The ML-estimated fusion temperature of TcI4 is close to 672 K.